Properties predicted by machine learning for known or invented materials:

Calculations on C6H12GeP8O8 in P-1 with ML-r²SCAN+rVV10 yield a cohesive energy of 4.47 eV/atom. With ML-DFT-r2SCAN, we obtain for Mo₃FeGe₄ in R3 a cohesive energy of 4.68 eV/atom. Calculations on Ca₂Rh₄TiSb₃ in C2/m with ML-DFT-r2SCAN yield a cohesive energy of 4.64 eV/atom. Calculations on Cu₂BeSiS₄ in I-42m with ML-DFT-r2SCAN yield a cohesive energy of 4.22 eV/atom. With ML-DFT-r2SCAN, we obtain for PdW₂O₆ in P2₁/c a cohesive energy of 6.06 eV/atom. Calculations on Mg3Zr3In11Ga6Sn5 in P4/mmm with ML-DFT-r2SCAN yield a cohesive energy of 3.04 eV/atom. With ML-r²SCAN+rVV10, we obtain for La4InS4 in I4/m a cohesive energy of 5.61 eV/atom. Calculations on Ta₆Tl₂Cr₃Se₆S₁₅ in P3m1 with ML-r²SCAN+rVV10 yield a cohesive energy of 5.04 eV/atom. With ML-DFT-r2SCAN, we obtain for KSr₄SiCl₄ in Pban a cohesive energy of 3.57 eV/atom. Calculations on GdTa₃O₉ in Pnma with ML-DFT-r2SCAN yield a cohesive energy of 7.43 eV/atom. Calculations on Co4Fe7Cu in P-3m1 with ML-DFT-r2SCAN yield a cohesive energy of 4.70 eV/atom. Calculations on Zr₃Pb in I4/mmm with ML-DFT-r2SCAN yield a cohesive energy of 5.20 eV/atom. With ML-r²SCAN+rVV10, we obtain for La4IrAsSe2 in P2/m a cohesive energy of 5.90 eV/atom. With ML-DFT-r2SCAN, we obtain for Si₇N in P-43m a cohesive energy of 4.62 eV/atom. With ML-DFT-r2SCAN, we obtain for Bi2Cu3F10 in C2/m a cohesive energy of 3.69 eV/atom. Calculations on MgRuGe in I4mm with ML-DFT-r2SCAN yield a cohesive energy of 4.25 eV/atom. With ML-DFT-r2SCAN, we obtain for Sr₂Pt₄AgAs₃ in P-4m2 a cohesive energy of 4.49 eV/atom. With ML-DFT-r2SCAN, we obtain for RhIr₆Cu₅ in I4/mcm a cohesive energy of 5.52 eV/atom. Calculations on NiRh₂IrC in P4/mmm with ML-DFT-r2SCAN yield a cohesive energy of 5.92 eV/atom. Calculations on Mg₂Al₈Cu₅As₂S₁₄ in I-4m2 with ML-DFT-r2SCAN yield a cohesive energy of 4.19 eV/atom. With ML-DFT-r2SCAN, we obtain for Hf₆BiN₄ in Cmcm a cohesive energy of 6.86 eV/atom. With ML-r²SCAN+rVV10, we obtain for Na₂AgBr₂F₂ in Cmce a cohesive energy of 3.17 eV/atom. With ML-DFT-r2SCAN, we obtain for K₇VAs₄ in Pmn2₁ a cohesive energy of 2.50 eV/atom. With ML-DFT-r2SCAN, we obtain for GaTcTe4 in P21/c a cohesive energy of 3.23 eV/atom. Calculations on Ba₇LaMnNb₁₅O₄₈ in P1 with ML-DFT-r2SCAN yield a cohesive energy of 6.65 eV/atom. With ML-DFT-r2SCAN, we obtain for CuBa5In4 in P4/mmm a cohesive energy of 2.70 eV/atom. Calculations on CsVH₂Cl₈ in P-1 with ML-r²SCAN+rVV10 yield a cohesive energy of 3.05 eV/atom. Calculations on Hf₃NiGa₂Al₃ in P-62m with ML-DFT-r2SCAN yield a cohesive energy of 5.09 eV/atom. With ML-DFT-r2SCAN, we obtain for KMgAl in Pnma a cohesive energy of 1.98 eV/atom. With ML-DFT-r2SCAN, we obtain for Ba₃P in I-43d a cohesive energy of 3.04 eV/atom. With ML-DFT-r2SCAN, we obtain for Sr2CuIn6 in P6/mmm a cohesive energy of 2.77 eV/atom. With ML-DFT-r2SCAN, we obtain for Sc₄RhGaCu₂ in R-3m a cohesive energy of 4.60 eV/atom.